MgCu2(111)/Cu3Ge(100)
functional: ML-r2SCAN+rVV10
remark: this method failed a lab check
work of separation: 2.95 J/m2

NbC(100)/monolayer ZrSe2 contact
functional: ML-r2SCAN+rVV10
unrelaxed W_sep: 0.95 J/m2

O-doped Cu at 700 K
functional: ML-DFT-r2SCAN
free energy of grain boundary segregation: -0.82 eV

film of Ir(001) on BaO(110)
functional: ML-r2SCAN+rVV10 with HSE06 band edges
φ_Bn: 1.04 eV

Ba3GeAs4 (Pnma), temperature: 300
functional: ML-DFT-r2SCAN
average lattice thermal conductivity κ_L at 300 K without isotope scattering (Boltzmann transport equation, r2SCAN): 0.90 W m-1 K-1

PrNi9In2 (P4/mbm), (100) surface
functional: ML-DFT-r2SCAN
WF: 4.04 eV

WLaSr3N5 (Cmcm, #63)
functional: ML-DFT-HSE06
predicted electronic band gap: 2.16 eV

K2C6O4Br2·2H2O (P2_1/c, #14)
functional: ML-r2SCAN+rVV10
formation enthalpy: -0.89 eV per atom